Surrogate-model predictions for known or invented materials (not calculations)

[ML-r²SCAN] amorphous Hf₂₆Al₁₀.₁O₅₇.₅N₆.₄ (remark: a learned potential made the glass): static relative permittivity = 17.5
[ML-r²SCAN] Ti12MnO5 (P-42m), (103) surface: work function = 3.49 eV
[ML-r2SCAN+rVV10] YRu2 (P63/mmc), (10-12) surface: work function = 3.59 eV
[ML-r2SCAN+rVV10] monolayer BiOI on NiSi2(111): unrelaxed interfacial cleavage energy = 0.28 J m-2
[ML-r2SCAN+rVV10] YNi₂(111) on a Bi₄Ge₃O₁₂(110) substrate, coincidence cell 2 (remark: this method failed a lab check): separation work = 3.83 J m-2
[ML-r2SCAN+rVV10] amorphous Si₁₈.₂Ti₁₅.₃Zn₂.₁O₅₄.₇N₉.₇ (remark: a learned potential made the glass): elastic modulus = 98 GPa
[ML-HSE] amorphous La-Si-Sc-Ti-O (cation ratio La:Si:Sc:Ti = 46:34:16:4) (remark: a learned potential made the glass): estimated Eg (with band tails) = 5.29 eV
[ML-r²SCAN] VPtO2 (Pmna) (remark: without LO-TO splitting): highest Γ-point phonon frequency = 678 cm-1
[ML-r²SCAN] BeSiN2 (Pna21), Be and Si on each other's sites, charge: 0: antisite pair formation energy (nearby sites) = 1.87 eV
[ML-r2SCAN+rVV10] C₂H₇N₄OBr (P-1, no. 2): effective mass of electrons = 5.5 m0
[ML-r²SCAN] GaN(0001) with an YPt₃ overlayer: interface energy E_int = 1.03 J m-2
[ML-r2SCAN+rVV10 with HSE06 band edges] SrNbO₃(101) on a LaYO₃(100) substrate (remark: this method failed a lab check): n-type Schottky barrier height = 2.12 eV
[ML-r2SCAN+D4] gallium sulfide GaS₂ (P-1, no. 2), V_S⁰, S-rich: formation energy E_f = 0.58 eV
[ML-r²SCAN] Sn₂Zn₂AsP₃ (C2, no. 5): optical dielectric constant = 11.2
[ML-r2SCAN+rVV10] ZrSrI₃Br₂Cl (Cc, no. 9), (111) surface: specific surface energy = 0.18 J m-2
[ML-r²SCAN] Ti (P6₃/mmc, no. 194), Si as a dilute alloying solute: ΔH_sol (elemental solute reference) = -1.37 eV